Neural-network predictions for materials that may not exist:

ML-DFT-r2SCAN run on Zn2InH4C2N2O3 [P3m1] finished: mean lattice thermal conductivity with one isotope of each element at 300 K by the Boltzmann equation in r2SCAN = 3.7 W/(m K)
ML-r2SCAN and r2SCAN+rVV10 run on CaBaGeTe4 [I-4] finished: static permittivity = 14.6
ML-DFT-r2SCAN run on CaLa3Pt2 intermetallic [P4/mmm] finished: energy of formation = -0.79 eV per atom
ML-r2SCAN+U run on lead cobalt tungstate [P21/c] finished: mean linear thermal expansion at 300 K = 11.4 ppm/K
ML-DFT-r2SCAN run on Al3Pd/amorphous ZrO2 interface (remark: a learned potential made the glass; this method failed a lab check) finished: effective work function = 3.62 eV
ML-DFT-r2SCAN run on manganese metal [I-43m], dilute Zn dopant finished: heat of solution from its element = -0.31 eV
ML-DFT-r2SCAN run on ScZr2Zn3 intermetallic [P4/mmm], (101) facet finished: surface energy = 1.83 J/m²
ML-r2SCAN+rVV10 run on calcia [P63mc], (10-10) facet finished: ionization potential = 3.93 eV
ML-r2SCAN+U run on mercury copper oxide Hg4Cu3O7 [I-43m] finished: energy of formation = -0.51 eV per atom
ML-DFT-r2SCAN run on Na on BAs(001) finished: interface energy = -0.60 J/m²
ML-DFT-r2SCAN run on Na7Cd intermetallic [Fm-3m], (100) facet finished: surface energy = 0.26 J/m²
ML-DFT-r2SCAN run on TiCuSi [P63/mmc] finished: resistivity at 300 K = 31.4 μΩ cm